- monoclinic Ni₈H₁₂Cu₂O₈Pt₂ (P2₁/c), (011) surface plane: ML-r²SCAN+rVV10 occupied surface-state energy relative to the VBM 0.172 eV
- trigonal Na₃Th(VO₄)(V₂O₇) (P3m1), (11-20) surface plane: ML-DFT (r2SCAN) occupied surface-state energy relative to the VBM 0.58 eV
- monoclinic Sr(O₂)₂ (P2₁/c), (11-1) surface plane: ML-DFT (r2SCAN) occupied surface-state energy relative to the VBM 0.139 eV
- FeEuF6 (R-3), (10-14) surface: ML-r²SCAN+U occupied surface-state energy relative to the VBM 0.331 eV
- hexagonal YAlSe₃ (P6₃/mmc), (10-12) surface plane: ML-DFT (r2SCAN) occupied surface-state energy relative to the VBM 0.256 eV
- RaCO3 (Pnma), (100) surface: ML-DFT (r2SCAN) occupied surface-state energy relative to the VBM 0.383 eV
- Ba3ScNp2O9 (Cm), (11-1) surface: ML-r²SCAN+U occupied surface-state energy relative to the VBM 0.270 eV
- triclinic Al₄Zr₃O₁₂ (P-1), (01-1) surface plane: ML-DFT (r2SCAN) occupied surface-state energy relative to the VBM 0.502 eV
- SrPO3F (P21/c), (110) surface: ML-DFT (r2SCAN) occupied surface-state energy relative to the VBM 0.380 eV
- rhombohedral BaMnF₆ (R-3m), (11-20) surface plane: ML-r²SCAN+U occupied surface-state energy relative to the VBM 0.278 eV
- monoclinic AlSbO₄ (C2/m), (20-1) surface plane: ML-DFT (r2SCAN) occupied surface-state energy relative to the VBM 0.506 eV
- cubic Sb₂Si₃S₆ (I-43m), (100) surface plane: ML-r²SCAN+rVV10 occupied surface-state energy relative to the VBM 0.264 eV
- rhombohedral Ra₃V₂O₈ (R-3m), (10-11) surface plane: ML-DFT (r2SCAN) occupied surface-state energy relative to the VBM 0.199 eV
- trigonal BiPdNbO₆ (P-31c), (0001) surface plane: ML-DFT (r2SCAN) occupied surface-state energy relative to the VBM 0.161 eV
- BaNbTe3F (P-1), (001) surface: ML-DFT (r2SCAN) occupied surface-state energy relative to the VBM 0.156 eV
- tetragonal Be(H₂PO₂)₂ (P4₁2₁2), (104) surface plane: ML-r²SCAN+rVV10 occupied surface-state energy relative to the VBM 0.98 eV